Surrogate-model predictions

ML-DFT (r2SCAN) predicts that Al migration by the interstitial mechanism in InGaAs2 in P-4m2 (ordered zinc-blende, charge +1) has a migration barrier of 0.93 eV. ML-estimated hybrid DFT (HSE06) gives the H$_{i}$-C$_{i}$ complex in monoclinic gallia (remark: shallow levels aren't counted) an ε(2+/+) − E$_v$ of 2.47 eV. ML-estimated hybrid DFT (HSE06) predicts that the Na$_{i}$-Sn$_{Ge}$ complex in germanium has a binding energy E$_b$ (energy released on pairing) for (Sn$_{Ge}$-Na$_{i}$)$^{+}$ formed from Sn$_{Ge}^{0}$ + Na$_{i}^{+}$ of 0.04 eV. ML-estimated hybrid DFT (HSE06) predicts that the Ni$_{i}$-F$_{O}$ complex in hexagonal lanthanum(III) oxide in No. 164 has a binding energy E$_b$ (energy released on pairing) for (F$_{O}$-Ni$_{i}$)$^{3-}$ formed from F$_{O}^{-}$ + Ni$_{i}^{2-}$ of 0.68 eV. surrogate hybrid DFT (HSE06) gives interstitial Be next to interstitial Li in C in Fd-3m a binding energy E$_b$ (energy released on pairing) for (Be$_{i}$-Li$_{i}$)$^{-}$ formed from Be$_{i}^{0}$ + Li$_{i}^{-}$ of 1.82 eV. ML-estimated hybrid DFT (HSE06) gives the Sn$_{Ge}$-Si$_{Ge}$ complex in rutile germanium oxide in No. 136 a binding energy E$_b$ (energy released on pairing) for neutral defects of 0.04 eV. surrogate hybrid DFT (HSE06) predicts that the Ta$_{Al}$-Li$_{Al}$ complex in aluminum nitride has a binding energy E$_b$ (energy released on pairing) for (Li$_{Al}$-Ta$_{Al}$)$^{2+}$ formed from Li$_{Al}^{0}$ + Ta$_{Al}^{2+}$ of 0.52 eV. ML-estimated hybrid DFT (HSE06) gives P on O's site next to Zr on Hf's site in monoclinic HfO2 in P21/c a binding energy E$_b$ (energy released on pairing) for (P$_{O}$-Zr$_{Hf}$)$^{3+}$ formed from P$_{O}^{3+}$ + Zr$_{Hf}^{0}$ of 0.12 eV. ML-hybrid DFT (HSE06) gives the Cl$_{O}$-Ba$_{Zr}$ complex in monoclinic zirconium oxide (remark: shallow levels aren't counted) an ε(3+/+) − E$_v$ of 0.75 eV. ML-hybrid DFT (HSE06) gives the Na$_{i}$-K$_{i}$ complex in silicon a binding energy E$_b$ (energy released on pairing) for neutral defects of -0.25 eV. estimated hybrid DFT (HSE06) predicts that the Ni$_{i}$-H$_{i}$ complex in zinc(II) oxide (remark: shallow levels aren't counted) has an E$_c$ − ε(2+/+) of 0.93 eV. ML-hybrid DFT (HSE06) gives the O$_{i}$-Sr$_{Si}$ complex in β-silicon nitride a binding energy E$_b$ (energy released on pairing) for Fermi level in the middle of the gap of 0.47 eV. ML-estimated hybrid DFT (HSE06) predicts that B on Hf's site next to Si on O's site in HfZrO4 in Pc (an ordered alloy) has a binding energy E$_b$ (energy released on pairing) for Fermi level at the host's own trapped hole's level of 3.22 eV. ML-estimated hybrid DFT (HSE06) predicts that Cl on C's site next to Ga on C's site in 3C-SiC in F-43m has a binding energy E$_b$ (energy released on pairing) for neutral defects of 1.9 eV. estimated DFT (r2SCAN) predicts that the selenium–vacancy pair moving on the phosphorus sublattice in indium(III) phosphide (q = -2) has a migration barrier of 2.39 eV. ML-estimated hybrid DFT (HSE06) gives the Ta$_{B}$-Be$_{B}$ complex in zinc-blende boron nitride (remark: shallow levels aren't counted) an ε(0/−) − E$_v$ of 4.81 eV.